{"formula": "hexagonal HfB₂ (101̄1)/tetragonal NiF₂ (100) interface", "xc": "ML-r2SCAN+rVV10 with HSE06 band edges", "remark": "this method failed a lab check", "electron barrier [eV]": 2.58}
{"formula": "cubic PtAl (111)/rhombohedral RbLaS₂ (101̄4) interface, coincidence cell 2", "xc": "ML-r2SCAN+rVV10 with HSE06 band edges", "remark": "this method failed a lab check", "electron barrier [eV]": 1.12}
{"formula": "cubic ScNi₂ (100)/cubic Li₂O (111) interface", "xc": "ML-r2SCAN+rVV10 with HSE06 band edges", "remark": "this method failed a lab check", "electron barrier [eV]": 2.51}
{"formula": "cubic Al (111)/tetragonal TlInSe₂ (110) interface", "xc": "ML-r2SCAN+rVV10 with HSE06 band edges", "remark": "this method failed a lab check", "electron barrier [eV]": 0.22}
{"formula": "tetragonal Ni₃P (110)/orthorhombic SrTa₂O₆ (100) interface", "xc": "ML-r2SCAN+rVV10 with HSE06 band edges", "remark": "this method failed a lab check", "electron barrier [eV]": 0.57}
{"formula": "hexagonal VB₂ (101̄1)/hexagonal GaN (101̄0) interface", "xc": "ML-r2SCAN+rVV10 with HSE06 band edges", "remark": "this method failed a lab check", "electron barrier [eV]": 1.03}
{"formula": "Fm-3m ScSb(100) on I4/mmm Bi2O2Se(112)", "xc": "ML-r2SCAN+rVV10 with HSE06 band edges", "remark": "this method failed a lab check", "electron barrier [eV]": -0.55}
{"formula": "Fd-3m TiW(110) [bcc (110)] on P-3m1 HfS2(0001)", "xc": "ML-r2SCAN+rVV10 with HSE06 band edges", "remark": "this method failed a lab check", "electron barrier [eV]": 0.24}
{"formula": "Im-3m Na(110) on Fd-3m La2Hf2O7(110)", "xc": "ML-r2SCAN+rVV10 with HSE06 band edges", "remark": "this method failed a lab check", "electron barrier [eV]": 1.35}
{"formula": "orthorhombic ZrSi₂ (001)/trigonal SrMg₂Sb₂ (101̄1) interface", "xc": "ML-r2SCAN+rVV10 with HSE06 band edges", "remark": "this method failed a lab check", "electron barrier [eV]": 0.91}
{"formula": "hexagonal ScB₂ (0001)/tetragonal SnO (001) interface", "xc": "ML-r2SCAN+rVV10 with HSE06 band edges", "remark": "this method failed a lab check", "electron barrier [eV]": -0.05}
{"formula": "rhombohedral Ni₃Se₂ (101̄1)/cubic FeSi (100) interface", "xc": "ML-r2SCAN+rVV10 with HSE06 band edges", "remark": "this method failed a lab check", "electron barrier [eV]": 0.80}
{"formula": "Im-3m Fe(100) on R-3 MnTiO3(0001)", "xc": "ML-r2SCAN+rVV10 with HSE06 band edges", "remark": "this method failed a lab check", "electron barrier [eV]": 0.81}
{"formula": "Fd-3m LaNi2(100) on R-3m SnSb2Te4(0001)", "xc": "ML-r2SCAN+rVV10 with HSE06 band edges", "remark": "this method failed a lab check", "electron barrier [eV]": -0.01}
{"formula": "tetragonal RuO₂ (100)/tetragonal ZrSiO₄ (100) interface", "xc": "ML-r2SCAN+rVV10 with HSE06 band edges", "remark": "this method failed a lab check", "electron barrier [eV]": 3.41}
{"formula": "cubic RhSi (110)/monoclinic HfSe₃ (001) interface", "xc": "ML-r2SCAN+rVV10 with HSE06 band edges", "remark": "this method failed a lab check", "electron barrier [eV]": 0.18}
{"formula": "hexagonal Ti₃AlC₂ (0001)/cubic CdTe (111)B interface, coincidence cell 2", "xc": "ML-r2SCAN+rVV10 with HSE06 band edges", "remark": "this method failed a lab check", "electron barrier [eV]": 0.20}
{"formula": "cubic TiRe (100)/hexagonal Si₃N₄ (101̄0) interface", "xc": "ML-r2SCAN+rVV10 with HSE06 band edges", "remark": "this method failed a lab check", "electron barrier [eV]": 3.25}
{"formula": "orthorhombic SrSn (010)/trigonal SiO₂ (101̄0) interface", "xc": "ML-r2SCAN+rVV10 with HSE06 band edges", "remark": "this method failed a lab check", "electron barrier [eV]": 2.95}
{"formula": "cubic HfIr₃ (110)/tetragonal HgCdTe₂ (100) [zincblende (110)] interface", "xc": "ML-r2SCAN+rVV10 with HSE06 band edges", "remark": "this method failed a lab check", "electron barrier [eV]": -0.35}
{"formula": "cubic Cu₃Au (110)/tetragonal Zn₃P₂ (001) interface", "xc": "ML-r2SCAN+rVV10 with HSE06 band edges", "remark": "this method failed a lab check", "electron barrier [eV]": 0.84}
{"formula": "Fm-3m Co2MnSi(110) on Pnma BaCO3(001)", "xc": "ML-r2SCAN+rVV10 with HSE06 band edges", "remark": "this method failed a lab check", "electron barrier [eV]": 3.23}
{"formula": "cubic ZrN (100)/orthorhombic BaPdS₂ (110) interface", "xc": "ML-r2SCAN+rVV10 with HSE06 band edges", "remark": "this method failed a lab check", "electron barrier [eV]": 0.04}
{"formula": "cubic Au (111)/cubic ScN (100) interface", "xc": "ML-r2SCAN+rVV10 with HSE06 band edges", "remark": "this method failed a lab check", "electron barrier [eV]": 0.17}